compound	theory	remark	result
In0.5Ga0.5As0.0625Sb0.9375/In0.375Al0.625As on In0.125Al0.875Sb(001)	ML-HSE06 with spin–orbit coupling	this method failed a lab check	barrier height for electrons going from In0.5Ga0.5As0.0625Sb0.9375 to In0.375Al0.625As 0.0 eV
In0.75Ga0.25P/Hg0.3125Mg0.6875S on In0.375Al0.625As(001)	ML-HSE06 with spin–orbit coupling	this method failed a lab check	barrier height for electrons going from In0.75Ga0.25P to Hg0.3125Mg0.6875S -0.1 eV
Al0.75In0.25N/ZnO heterojunction, strained to Al0.25Ga0.75N (0001)	ML-HSE06 with spin–orbit coupling	this method failed a lab check	barrier height for electrons going from In0.25Al0.75N to ZnO -0.5 eV
In0.5Al0.25Ga0.25As/AlSb0.6875P0.3125 heterojunction, strained to InP (110)	ML-HSE06 with spin–orbit coupling	this method failed a lab check	barrier height for electrons going from In0.5Al0.25Ga0.25As to AlP0.3125Sb0.6875 0.5 eV